BeZn2Ag3SbP2 (R3m) was studied in ML-r2SCAN, where its bulk modulus K equals 78 GPa.
AlTiTe2 (R-3m) was studied in ML-r2SCAN+rVV10, where its bulk modulus K equals 53 GPa.